U2GaSi2 in P4/mbm, (221) surface
functional: ML-r²SCAN
surface energy σ: 1.33 J/m²

film of Ru (0001) on SiC (11−20) (4H structure)
functional: ML-r²SCAN+rVV10 with HSE06 band edges
electron barrier height: 1.61 eV

interface of Al0.375In0.625As with Al0.5Ga0.5As0.3125Sb0.6875, coherently strained to (001)-oriented GaSb
functional: ML-HSE06+SOC
remark: this method failed a lab check
barrier height for holes going from In0.625Al0.375As to Al0.5Ga0.5As0.3125Sb0.6875: -0.38 eV

Mo3Ce4N8 in I4/mmm, (001) surface
functional: ML-PBEsol
work function: 2.24 eV

ScWN3 in C2/c, (11-1) surface, from the bulk band edges
functional: ML-HSE06
E_vac − E_VBM: 6.02 eV

monoclinic Ca8Mn2Cu intermetallic in Cm, No. 8
functional: ML-r²SCAN
E_form: 0.09 eV atom⁻¹

Zn3Si4 in R-3m, (10-17) surface
functional: an ML model of the study of adsorption in HSE06+D4 (starting from r²SCAN's structures)
ΔE_ads(CO) at the HSE06-D4 level: -0.61 eV

triclinic Co9Ti3Si16B2O50 in P-1, No. 2, (10-2) facet
functional: ML-r²SCAN+U
surface energy σ: 0.80 J/m²

tetragonal palladium germanide Pd3Ge in P4122, No. 91, (110) facet
functional: ML-LDA
work function: 4.96 eV

monoclinic thallium samarium tungsten oxide TlSmW2O8 in C2/m, No. 12
functional: ML-r²SCAN
hole effective mass m_h*: 2.36 mₑ

trigonal BaGa2GeSeS5 in P31, No. 144
functional: ML-HSE06+D3
E_form: -1.05 eV atom⁻¹

InAlAs2 (110)–TiCr2 interface
functional: ML-r²SCAN
interface energy: 0.54 J/m²

Li5Cd4In2VTe12 in P-4
functional: ML-HSE06
predicted energy gap: 1.08 eV

CaSc2TiO6 in R3, at 300 K
functional: ML-r²SCAN
lattice thermal conductivity without isotope scattering: 6.9 W/(m·K)

amorphous Hf38Zr32Ti30 oxide
functional: ML-r²SCAN with HSE06's shift
remark: a learned potential made the glass; this method failed a lab check
predicted Tauc gap: 4.34 eV

monoclinic C10H11N3O3 in Cc, No. 9, at 300 K
functional: ML-r²SCAN+U
lattice thermal conductivity without isotope scattering: 1.40 W/(m·K)